Rough figures, taken from calculations and perturbed at random

approximate HSE06 predicts that Si on Hf's site in zircon-type HfSiO4 has a (+1/0) level measured from the valence band maximum of 0.71 eV.

approximate HSE06 predicts that C on O's site next to interstitial F in α-quartz SiO2 (remark: C_O–F_i can rearrange into a lower defect) has a transition level above valence band (+1/0) of 2.38 eV.

approximate HSE06 predicts that a nearest-neighbor pair of a Sn atom occupying a Si site and Se at a Si site in silicon has a E(+2/+1) − E_VBM of 0.49 eV.

approximate HSE06 predicts that O vacancy in HfO2 (Pca21) has a thermodynamic charge transition level (-1/-2) from the valence band of 5.32 eV.

approximate HSE06 predicts that a Mo_Ga substitution in β-Ga2O3 has a (+2/+1) level measured from the valence band maximum of 1.91 eV.

approximate HSE06 predicts that C at a site normally held by P next to a vacancy on the P sublattice in zinc-blende InP has a thermodynamic charge transition level (+2/0) from the valence band of 0.69 eV.

approximate HSE06 predicts that a nearest-neighbor pair of a V_Ga vacancy and magnesium in place of one gallium atom in zinc-blende GaP (F-43m) (remark: Mg_Ga–v_Ga can rearrange into a lower defect) has a transition level above valence band (-2/-3) of 1.68 eV.

approximate HSE06 predicts that a hafnium atom occupying an aluminum site paired with yttrium on the aluminum site in wurtzite AlN has a transition level for +1/0 relative to the VBM of 4.82 eV.

approximate HSE06 gives B on the Be sublattice directly beside a single B atom replacing Be in bromellite (BeO) (remark: the host may rearrange around B_Be–B_Be(-4); B_Be–B_Be(-4) may not be converged) a location of ε(-2/-4) above the valence band edge of 7.86 eV.

approximate HSE06 predicts that a nearest-neighbor pair of yttrium substituting for titanium and yttrium in place of one titanium atom in anatase TiO2 has a -1/-2 charge-state transition energy above the VBM of 1.24 eV.

approximate HSE06 gives the C_Al-C_Al pair in α-Al2O3 (remark: C_Al–C_Al(-4) may not be converged; C_Al–C_Al(-6) may not be converged) a transition level above valence band (-4/-6) of 6.91 eV.

approximate HSE06 predicts that substitutional boron on the magnesium sublattice beside a boron atom occupying a magnesium site in periclase (MgO) has a thermodynamic 0/-1 level above the valence band of 6.59 eV.